Estimated by a model fitted to DFT

1. film of W(110) [Pm-3n] on CuTe(001) [Pmmn]: ML-predicted r2SCAN+rVV10 separation work 2.1 J/m2
2. film of BaTiO3(100) [P4mm] on PbTiO3(100) [P4mm]: ML-predicted r2SCAN+rVV10 separation work 2.6 J/m2
3. film of NbTe4(110) [P4/mcc] on Ru(10-10) [P6_3/mmc]: ML-predicted r2SCAN+rVV10 separation work 2.4 J/m2
4. film of RuO2(100) [P4_2/mnm] on MgSb2O6(100) [P4_2/mnm]: ML-predicted r2SCAN+rVV10 (remark: this method failed a lab check: work of separation) separation work 3.3 J/m2
5. film of La(0001) [P6_3/mmc] on NbRu(111) [P4/mmm]: ML-predicted r2SCAN+rVV10 separation work 3.7 J/m2
6. film of W(100) [Im-3m] on Ba4As2O(001) [I4/mmm]: ML-predicted r2SCAN+rVV10 (remark: this method failed a lab check: work of separation) separation work 1.7 J/m2
7. film of LuTaO4(010) [P2/c] on Te(10-10) [P3_121]: ML-predicted r2SCAN+rVV10 separation work 0.2 J/m2
8. film of Ba3SnO(110) [Pm-3m] on Rh2P(110) [Fm-3m]: ML-predicted r2SCAN+rVV10 separation work 1.6 J/m2
9. film of Al(111) [Fm-3m] on RbNdS2(10-11) [R-3m]: ML-predicted r2SCAN+rVV10 (remark: this method failed a lab check: work of separation) separation work 0.4 J/m2
10. P42/mnm MgTa2O6(100) on P42/mnm TiO2(100): ML-predicted r2SCAN+rVV10 separation work 2.7 J/m2
11. film of LiZnN(110) [F-43m] on MgV2O6(001) [C2/m]: ML-predicted r2SCAN+rVV10 separation work 1.5 J/m2
12. F-43m ScAuSn(100) on P42/mnm SnO2(110): ML-predicted r2SCAN+rVV10 separation work 1.9 J/m2
13. film of TcP3(100) [Pnma] on MgO(100) [Fm-3m]: ML-predicted r2SCAN+rVV10 separation work 0.6 J/m2
14. film of KBr(100) [Fm-3m] on MoTe2(0001) [P6_3/mmc]: ML-predicted r2SCAN+rVV10 separation work 0.2 J/m2
15. film of Mo3B2(100) [P4/mbm] on ZrSi2(021) [Cmcm]: ML-predicted r2SCAN+rVV10 separation work 4 J/m2
16. film of NiB(111) [Cmcm] on LaOCl(001) [P4/nmm]: ML-predicted r2SCAN+rVV10 (remark: this method failed a lab check: work of separation) separation work 0.4 J/m2